crystal; symmetry; theory; electron effective mass [m_e]
C16H16ClNO2S; P-1, no. 2; ML-r2SCAN+rVV10; 7.8
Zr2HN2F; Pmmn, no. 59; ML-r2SCAN+rVV10; 0.76
GeSeBr2; P-1; ML-r2SCAN+rVV10; 0.85
CaCdZrO4; I4mm, no. 107; ML-r²SCAN; 0.44
CsAuN12; R-3m, no. 166; ML-r²SCAN; 3.8
Na3Ag2I3Br2; P-3, no. 147; ML-r2SCAN+rVV10; 0.33
Co2SnPtF10; P21/c; ML-r²SCAN; 3.3
BaZnSe2; Pmc2_1, no. 26; ML-r2SCAN+rVV10; 0.29